Learned estimates of DFT results for possibly hypothetical materials:

Calculations on Sb₅Se₅S₂ (P1) (T = 300 K) with ML-DFT-r2SCAN yield a Γ_4ph as a percentage of Γ_total for heat-carrying phonons of 12.

Calculations on Ag₆VNbTe₈ (P4̄m2) (T = 300 K) with ML-r2SCAN+rVV10 yield a Γ_4ph as a percentage of Γ_total for heat-carrying phonons of 32.

With ML-DFT-r2SCAN, we obtain for NaCe₅Ga₂Sb₂S₁₆ (Cc) (T = 300 K) a Γ_4ph as a percentage of Γ_total for heat-carrying phonons of 9.

With ML-r2SCAN+rVV10, we obtain for NaLi₄CdSnP₃ (P2₁) (T = 300 K) a Γ_4ph as a percentage of Γ_total for heat-carrying phonons of 11.

Calculations on Be₂Al₃As₃Te₂ (Imm2) (T = 300 K) with ML-DFT-r2SCAN yield a Γ_4ph as a percentage of Γ_total for heat-carrying phonons of 9.

Calculations on La₆O₈(O₂) (C2/m) (T = 300 K) with ML-DFT-r2SCAN yield a Γ_4ph as a percentage of Γ_total for heat-carrying phonons of 12.

With ML-r2SCAN+rVV10, we obtain for orthorhombic antiperovskite Ba₃SiO (T = 300 K) a Γ_4ph as a percentage of Γ_total for heat-carrying phonons of 12.

Calculations on CrCl3 (R-3c) (at 300 K) with ML-DFT-r2SCAN yield a Γ_4ph as a percentage of Γ_total for heat-carrying phonons of 8.

With ML-r2SCAN+U, we obtain for BaMgTa₄Ni₂O₁₅ (P1) (T = 300 K) a Γ_4ph as a percentage of Γ_total for heat-carrying phonons of 5.3.

With ML-DFT-r2SCAN, we obtain for strontium orthogermanate (P2₁/c) (T = 300 K) a Γ_4ph as a percentage of Γ_total for heat-carrying phonons of 13.

Calculations on Sn3SiO6 (R-3) (at 300 K) with ML-DFT-r2SCAN yield a Γ_4ph as a percentage of Γ_total for heat-carrying phonons of 3.4.

Calculations on SrSnSe2 (P4/nmm) (at 300 K) with ML-r2SCAN+rVV10 yield a Γ_4ph as a percentage of Γ_total for heat-carrying phonons of 20.

With ML-r2SCAN+U, we obtain for LaAlV₂SeO₉ (P312) (T = 300 K) a Γ_4ph as a percentage of Γ_total for heat-carrying phonons of 8.

Calculations on HgNi₃₀VO₃₂ (P4/mmm) (T = 300 K) with ML-r2SCAN+U yield a Γ_4ph as a percentage of Γ_total for heat-carrying phonons of 6.

With ML-r2SCAN+U, we obtain for LaMn₃S₄O₁₂ (Im3̄) (T = 300 K) a Γ_4ph as a percentage of Γ_total for heat-carrying phonons of 10.

Calculations on Na₄Y₈MnSn₂Se₄S₁₃ (Cmcm) (T = 300 K) with ML-DFT-r2SCAN yield a Γ_4ph as a percentage of Γ_total for heat-carrying phonons of 15.

Calculations on germanium ditelluride (Fdd2) (T = 300 K) with ML-r2SCAN+rVV10 yield a Γ_4ph as a percentage of Γ_total for heat-carrying phonons of 25.

Calculations on SrSnGeO₄ (P2₁2₁2₁) (T = 300 K) with ML-DFT-r2SCAN yield a Γ_4ph as a percentage of Γ_total for heat-carrying phonons of 8.

With ML-r2SCAN+rVV10, we obtain for HgZn2SeS2 (Cmc21) (at 300 K) a Γ_4ph as a percentage of Γ_total for heat-carrying phonons of 26.

With ML-DFT-r2SCAN, we obtain for TeAsS (Pnma) (T = 300 K) a Γ_4ph as a percentage of Γ_total for heat-carrying phonons of 11.

Calculations on BiPbTaO₆ (P3̄1c) (T = 300 K) with ML-r2SCAN+U yield a Γ_4ph as a percentage of Γ_total for heat-carrying phonons of 16.

With ML-DFT-r2SCAN, we obtain for PuFe₄O₈ (C2/c) (T = 300 K) a Γ_4ph as a percentage of Γ_total for heat-carrying phonons of 4.5.

Calculations on Ag3HS2 (R-3m) (at 300 K) with ML-DFT-r2SCAN yield a Γ_4ph as a percentage of Γ_total for heat-carrying phonons of 36.

Calculations on NaHfO₃ (Pnma) (T = 300 K) with ML-r2SCAN+U yield a Γ_4ph as a percentage of Γ_total for heat-carrying phonons of 12.

With ML-r2SCAN+rVV10, we obtain for Ba4OF6 (P63mc) (at 300 K) a Γ_4ph as a percentage of Γ_total for heat-carrying phonons of 7.

Calculations on antiperovskite Sr₃GeO (Pnma) (T = 300 K) with ML-r2SCAN+rVV10 yield a Γ_4ph as a percentage of Γ_total for heat-carrying phonons of 14.

Calculations on Nd₂GeO₅ (Pbam) (T = 300 K) with ML-DFT-r2SCAN yield a Γ_4ph as a percentage of Γ_total for heat-carrying phonons of 7.

With ML-DFT-r2SCAN, we obtain for NaTmF4 (P3) (at 300 K) a Γ_4ph as a percentage of Γ_total for heat-carrying phonons of 9.

Calculations on CsSb₃O₈ (Cmcm) (T = 300 K) with ML-DFT-r2SCAN yield a Γ_4ph as a percentage of Γ_total for heat-carrying phonons of 11.

Calculations on BaCo2Se3 (Pm) (at 300 K) with ML-r2SCAN+rVV10 yield a Γ_4ph as a percentage of Γ_total for heat-carrying phonons of 21.

Calculations on Li₆Hf₂BeNi₂F₂₀ (I4̄) (T = 300 K) with ML-DFT-r2SCAN yield a Γ_4ph as a percentage of Γ_total for heat-carrying phonons of 9.

With ML-DFT-r2SCAN, we obtain for SrBPSe₅ (P3₁21) (T = 300 K) a Γ_4ph as a percentage of Γ_total for heat-carrying phonons of 21.